Estimates, from a fitted model

ML-estimated E_g [eV]:
LiBa2Hg2N3, 0.98
Ba3Er2(TaS4)4, 1.54
MnGe₀.₀₅Si₀.₉₅O₃, 5.04
Gd2WO6, 4.05
K₁.₉₈Na₀.₀₂Nd₂Ti₃O₁₀, 3.37
Co1 Ge1 S4 Tl1, 1.84
Ir0.5695Rh0.1005S2, 1.45
Na5 O4 Tl1, 2.51
HoZnAsO, 1.88
Na₂.₉₂Sr₀.₀₈Sb, 1.14
KSb2Te4, 0.62
In2 Rb3 S12 Ta3, 1.93
Na1 O4 Rb3 Si1, 4.86
Ba1 Cu2 O8 P2, 2.66
AuCN₀.₀₁S₀.₉₉OI₀.₀₁, 2.65
Cs1 Ga1 H2 S3, 4.08
Ca1 Fe4 P12, 0.25
P21/m Ba4MoN4O, 1.73
WO₂.₈₅S₀.₁₅, 2.40
TlB3H2S, 2.98
Mo1 O6 Sc1 Sr2, 0.93
PdSe₀.₉O₁.₁, 1.12
Pnma Ba3GaISe4, 2.77
CsBa0.57Sn0.43I3, 2.64
Ag7 O11 P3 (C2/c, monoclinic), 2.92
Sb₀.₀₆Ta₈.₉₄NbO₂₅, 4.04
H1 I1 Sm1 (P4/nmm, tetragonal), 1.96
P₀.₀₃As₀.₉₇, 0.69
Br5 Cr1 In1 Mo2 Se1, 1.19
Li2FeP2O7, 3.58
Tl1.5Rb1.5AsS4, 2.12
Fe1 In2 Te4, 0.92